README: all listed values are machine-learned estimates of what the stated method would give and should not be cited as calculations or measurements. Some random noise has been added.

According to estimated r2SCAN, the segregation energy (minimum dopant energy over interface sites minus its energy within the semiconductor) for an interface between Mg (hcp) and Si(100) containing interstitial O (remark: an idealized interface) equals about -1.9 eV.
The short answer is that the estimated r2SCAN solute segregation energy (energy with the dopant at its preferred interface site less that with it in the semiconductor) for the Pd interstitial at the buried interface of NiSi-covered Ge(100) (remark: an idealized interface) is -1.8 eV.
For interstitial Cr at the plane of contact between GdSi (FeB type) and SiGe(100) (remark: an idealized interface), we find the estimated r2SCAN dopant segregation energy (best interface site relative to the semiconductor interior, negative if the interface is preferred) to be about -3.4 eV.
Note that the estimated r2SCAN segregation energy per atom (most stable interface position minus a position inside the semiconductor) for an interstitial Cu atom at the junction of Y$_{2}$In (relaxed from COD 1539401) and SiGe(100) (remark: an idealized interface) is about -2.2 eV.
The segregation energy per dopant atom obtained with estimated r2SCAN for the Ho$_{2}$Si$_{2}$O$_{7}$/Si(100) heterointerface hosting the Ta interstitial (remark: an idealized interface; a learned potential made the glass) is -0.1 eV.
In estimated r2SCAN, the best-site segregation energy associated with the vanadium interstitial sitting between the Nb$_{3}$Ir (relaxed from COD 4124664) film and the Si(111) surface (remark: an idealized interface) is -2.8 eV.
